Properties predicted by machine learning for materials that may not exist:

ML-r2SCAN with HSE06's shift run on a-Ge28.4In9.5O44.1N18 (remark: a learned potential made the glass; this method failed a lab check) finished: estimated Tauc gap = 2.95 eV
ML-HSE run on amorphous Mg42As32Ta13La13 oxide (remark: a learned potential made the glass) finished: estimated gap with tail states = 4.99 eV
ML-r2SCAN+rVV10 run on MgF2(101) [P4_2/mnm]/Nb2O5(001) [C2/c] interface (remark: this method failed a lab check) finished: work of separation = 1.24 J/m²
ML-r2SCAN with HSE06 band edges run on Tm3Al5NiO14 (space group P4mm), Tm interstitial (remark: further charges may be stable; 4f levels left out) finished: transition level above valence band (+1/0) = 2.01 eV
ML-r2SCAN, from the Fermi surface run on Ba2Mg4P2Rh5Au (space group Pmmm) finished: mean plasma frequency = 3.29 eV
ML-r²SCAN run on Nd2SiTe4Se (space group Cmcm) finished: electron effective mass = 0.52 m_e
ML-r2SCAN+rVV10 run on a-Hf23.7Ti7.1Al3O66.2 (remark: a learned potential made the glass) finished: formation energy = -3.60 eV/atom
ML-r²SCAN run on LuCoO3 (space group Pnma) finished: hole mass = 7.2 m_e
ML-HSE run on CrIn2Mo4O8 (space group Pmma) finished: estimated band gap = 0.60 eV
ML-r²SCAN run on In24MoAs7Te24 (space group Cm) finished: mean lattice thermal conductivity with one isotope of each element at 300 K by the Boltzmann equation in r2SCAN = 2.02 W/(m K)
ML-RPBE run on Ca (space group Fm-3m), (100) facet finished: adsorption energy of OH by RPBE = -2.26 eV
ML-r2SCAN+rVV10 with HSE06 band edges run on NaO(10-10) [P-62m]/LaScO3(111) [Pnma] heterojunction, lattice match 2 finished: valence offset (film less substrate) = 0.33 eV
ML-r²SCAN run on TbCu4Ni8 (space group P2_1/c), (011) facet finished: surface energy = 1.98 J/m2
ML-HSE06 + SOC run on interface of AlxGa1−xAs (x = 0.625) with Al0.25Ga0.75As0.875Sb0.125, strained to GaAs (001) (remark: this method failed a lab check) finished: hole barrier from the first layer into the second = -0.45 eV
ML-r2SCAN+U and HSE06 run on Nd4TiV2RuO12 (space group P2_1/c) finished: static dielectric constant = 24.6
ML-r2SCAN+U run on Cs2LiFeF6 (space group P4mm) (remark: without LO-TO splitting) finished: highest zone-center phonon = 532 cm-1
ML-r2SCAN+rVV10 with HSE06 band edges run on MgAlSbTe (space group R3m), Te vacancy, in the growth that favours it most (remark: further charges may be stable) finished: formation energy with Fermi level in mid gap = 2.23 eV
ML-r²SCAN run on Lu2ThB6 (space group P6/mmm) finished: plasma energy in r2SCAN = 4.80 eV
ML-r2SCAN with HSE06 band edges run on Hg2P3Cl (space group C2/c), S at the Cl position, under the most favorable growth conditions for the defect (remark: further charges may be stable) finished: formation energy with Fermi level in mid gap = 0.68 eV
ML-r²SCAN run on Cs2Cd3S4 (space group Ibam), (010) surface finished: ionization potential = 5.01 eV
ML-r2SCAN+rVV10 run on C34H18O20Sr5 (space group P-1) finished: bulk modulus = 32.8 GPa
ML-r2SCAN+rVV10 run on amorphous lanthanum-germanium-selenium (45 at.% La, 26 at.% Ge and 29 at.% Se) (remark: a learned potential made the glass) finished: Young's modulus = 50.2 GPa
an ML model of a dielectric-dependent hybrid + SOC run on interface of KxAg1−xTaO3 (x = 0.5) with Ca0.5Pb0.5Hf0.5Ge0.5O3, strained to NaTaO3 (001) (remark: this method failed a lab check) finished: electron barrier from the first layer into the second = 1.77 eV
ML-r2SCAN+rVV10 run on Rb2YbSeAs2 (space group P-4m2) finished: estimated band gap = 0.00 eV